# Neural-network predictions for real and hypothetical materials

MoSi2(110) contact to ML GeSe by ML-r²SCAN+rVV10 with HSE06 band edges (remark: this method failed a lab check) -> n-type Schottky barrier 0.76 eV
ScPd3 on GaAs(110) by ML-r²SCAN with HSE06 band edges (remark: this method failed a lab check) -> n-type Schottky barrier 0.57 eV
amorphous Hf57B29Mo14 oxide by ML-r²SCAN+rVV10 (remark: a learned potential made the glass) -> modulus of elasticity 100 GPa
a-Si0.86Li0.09Sr0.05O0.833N0.655 by ML-DFT (r2SCAN) (remark: a learned potential made the glass) -> ε(0) 6.75
TiZn3/diamond(001) interface by ML-r²SCAN with HSE06 band edges (remark: this method failed a lab check) -> n-type Schottky barrier 3.98 eV
β-Ga1.5In0.5O3/β-Ga1.25Al0.75O3 interface, coherently strained to (010)-oriented β-Al0.25In0.5Ga1.25O3 by an ML model of a dielectric-dependent hybrid+SOC (remark: this method failed a lab check) -> Ec(second layer) - Ec(first layer) 1.03 eV
amorphous 40.2In2O3–36.4SnO2–11.4La2O3–12.1MgO (mol%) by ML-DFT (r2SCAN) (remark: a learned potential made the glass) -> ε(0) 16.7
Ca2Al(SeO4)2SnF2·4H2O (I4/m) by ML-DFT (r2SCAN) (remark: without LO-TO splitting) -> highest optical phonon frequency at Γ 3775 cm^-1
ordered Mg0.5Zn0.3Cd0.2O (P1), at T = 300 K by ML-DFT (r2SCAN) -> lattice thermal conductivity κ_pure of isotopically pure material 12.4 W m-1 K-1
P4Rh6Sr (P-6m2) by ML-DFT (r2SCAN) -> shear modulus G 77 GPa
Zn0.875Mg0.125O/GaN interface, coherently strained to (0001)-oriented Al0.1875Ga0.8125N by ML-HSE06+SOC (remark: this method failed a lab check) -> Ev(first layer) - Ev(second layer) 0.00 eV
a-Ge33C32N22B13 (mass density 2.530 g cm⁻³) by ML-r²SCAN+rVV10 (remark: a learned potential made the glass) -> modulus of elasticity 201 GPa
monolayer MoSSe (S side down) on NiTe2 by ML-r²SCAN+rVV10 with HSE06 band edges (remark: this method failed a lab check) -> n-type Schottky barrier 0.40 eV
amorphous 26.5Ga2O3–20.6Al2O3–29.4SnO2–23.5SiO2 (mol%) by ML-r²SCAN+rVV10 (remark: a learned potential made the glass) -> per-atom formation energy -2.39 eV per atom
Cu(111) contact to ML antimonene by ML-r²SCAN+rVV10 -> unrelaxed work of separation W_sep 1.23 J m-2
O7P2Zn2 (C2/m), Tl dopant on a Zn site, at the allowed chemical potentials that minimize its formation energy by ML-r²SCAN with HSE06 band edges (remark: further charges may be stable) -> defect formation energy at mid-gap 1.01 eV
Ca2PSb2Sc2 (I4/mmm) by ML-r²SCAN+rVV10 -> plasma frequency ωp 2.33 eV
InPtSi2 (Cmce) by ML-DFT (r2SCAN) -> room-temperature resistivity 26.5 micro-ohm cm
TaC(100) contact to ML WSi2N4 by ML-r²SCAN+rVV10 -> unrelaxed work of separation W_sep 0.44 J m-2
Ir4Y3Zn16Zr (Pmma) by ML-DFT (r2SCAN) -> plasma frequency ωp 3.03 eV
Cu2S3Si (Cmc2_1), P dopant on a Si site, at the allowed chemical potentials that minimize its formation energy by ML-r²SCAN with HSE06 band edges (remark: further charges may be stable) -> defect formation energy at mid-gap 1.94 eV
rhenium in nickel at 800 K by ML-DFT (r2SCAN) -> grain boundary segregation free energy -0.16 eV
RhSn8 (I4/mmm), (100) slab by ML-DFT (r2SCAN) -> WF 4.20 eV
Ag2CdS4Si (I-42m), Cu dopant on an Ag site by an ML model of the study of a defect (r²SCAN, against HSE06's band edges) (remark: further charges may be stable) -> formation energy of the defect with the Fermi level at mid-gap, under growth conditions that favour it 0.13 eV